Predictions of a model fitted to DFT for known or invented materials:

ScOsO4 in P2_1/c, No. 14 was studied in ML-r2SCAN meta-GGA, where its predicted bandgap equals 0.61 eV. Within ML-r2SCAN meta-GGA, CrMnRuGa in F-43m is found to have a predicted bandgap of 0.00 eV.